Surrogate-model predictions

film of MoP2(010) [Cmc2_1] on NbN(100) [Fm-3m]
functional: surrogate r²SCAN+rVV10
separation work: 1.8 J m-2

Si-ended W5Si3(110) (W5Si3 type)–Ca(001) interface
functional: surrogate r²SCAN+rVV10
remark: this method has passed no lab check, and failed one on pairs that react
ideal work of separation (W_sep): 2.2 J m-2

Cmcm BaPd(010) on Pm-3m NbO(100)
functional: surrogate r²SCAN+rVV10
separation work: 1.1 J m-2

film of Ti(0001) [P6_3/mmc] on ScAl3(110) [Pm-3m]
functional: surrogate r²SCAN+rVV10
separation work: 3.3 J m-2

film of Ir(110) [Fm-3m] on Sc5Si3(0001) [P6_3/mcm]
functional: surrogate r²SCAN+rVV10
separation work: 5.5 J m-2

Cmcm BaPd(010) on I4/mcm Co2B(101)
functional: surrogate r²SCAN+rVV10
separation work: 2 J m-2

film of Y2BiO2(001) [I4/mmm] on SrAgP(10-14) [P6_3/mmc]
functional: surrogate r²SCAN+rVV10
remark: this method failed a lab check: work of separation
separation work: 1.4 J m-2

film of LaTe(100) [Fm-3m] on NaI(100) [Fm-3m]
functional: surrogate r²SCAN+rVV10
remark: this method failed a lab check: work of separation
separation work: 0.7 J m-2

film of AlTi4N3(0001) [P6_3/mmc] on Pd4S(110) [P-42_1c]
functional: surrogate r²SCAN+rVV10
separation work: 5 J m-2

film of Nb3Ge(111) [Pm-3n] on Bi2Ru2O7(111) [Fd-3m]
functional: surrogate r²SCAN+rVV10
separation work: 3.9 J m-2

film of Hf2Ge(101) [I4/mcm] on LaCu2(10-11) [P6/mmm]
functional: surrogate r²SCAN+rVV10
separation work: 2.6 J m-2

film of ScB2(11-20) [P6/mmm] on Cu6Sn5(001) [C2/c]
functional: surrogate r²SCAN+rVV10
separation work: 3.1 J m-2

film of TbHg(110) [Pm-3m] on LaCuO3(10-14) [R-3c]
functional: surrogate r²SCAN+rVV10
separation work: 4.6 J m-2

film of BiCuS2(100) [Pnma] on Li2S(111) [Fm-3m]
functional: surrogate r²SCAN+rVV10
separation work: 0.5 J m-2

Mo2N(101) (anti-anatase type)–Al3Sc(111) interface
functional: surrogate r²SCAN+rVV10
remark: this method has passed no lab check, and failed one on pairs that react
ideal work of separation (W_sep): 3.2 J m-2

film of Ni3Se2(10-11) [R32] on B13C2(01-15) [R-3m]
functional: surrogate r²SCAN+rVV10
separation work: 2 J m-2

film of TaMoN(001) [P4/nmm] on V3S(110) [I-42m]
functional: surrogate r²SCAN+rVV10
separation work: 3.4 J m-2

film of Ca3WO6(010) [P2_1/c] on Bi2MgO6(110) [P4_2/mnm]
functional: surrogate r²SCAN+rVV10
separation work: 1.7 J m-2

Im-3m V(111) on P-3m1 SrMg2As2(0001)
functional: surrogate r²SCAN+rVV10
remark: this method failed a lab check: work of separation
separation work: 2.5 J m-2

P4/mbm Ta3B2(100) on I4/mmm Ba2ZnN2(101)
functional: surrogate r²SCAN+rVV10
remark: this method failed a lab check: work of separation
separation work: 1.7 J m-2

P63/mmc Ru(10-11) on Fd-3m ZrW2(111)
functional: surrogate r²SCAN+rVV10
separation work: 6.2 J m-2

film of LaSn3(111) [Pm-3m] on Sr(0001) [P6_3/mmc]
functional: surrogate r²SCAN+rVV10
separation work: 1.5 J m-2

film of Sn(101) [I4_1/amd] on RbLaO2(0001) [R-3m]
functional: surrogate r²SCAN+rVV10
remark: this method failed a lab check: work of separation
separation work: 0.3 J m-2

film of ZnO(10-10) [P6_3mc] on CdGeAs2(100) [I-42d]
functional: surrogate r²SCAN+rVV10
separation work: 1 J m-2

P63/mmc WSe2(0001) on Immm CsS(101)
functional: surrogate r²SCAN+rVV10
separation work: 0.2 J m-2

film of Nb2C(201) [Pnma] on PtSe2(0001) [P-3m1]
functional: surrogate r²SCAN+rVV10
separation work: 2 J m-2

Pm-3m Cu3Au(100) on P6/mmm YB2(10-11)
functional: surrogate r²SCAN+rVV10
separation work: 3.2 J m-2

film of NiSi2(111) [Fm-3m] on Zr2InN(10-10) [P6_3/mmc]
functional: surrogate r²SCAN+rVV10
separation work: 1.9 J m-2

film of VIr3(110) [Pm-3m] on NiTe2(0001) [P-3m1]
functional: surrogate r²SCAN+rVV10
separation work: 2.6 J m-2

film of FeNi3(110) [Pm-3m] on Nb5Se4(100) [I4/m]
functional: surrogate r²SCAN+rVV10
separation work: 2.4 J m-2

film of MgS(100) [Fm-3m] on Sr2Sn(100) [Pnma]
functional: surrogate r²SCAN+rVV10
separation work: 0.6 J m-2

R-3m CuGaO2(01-12) on I4/mmm Ca4Bi2O(001)
functional: surrogate r²SCAN+rVV10
separation work: 0.8 J m-2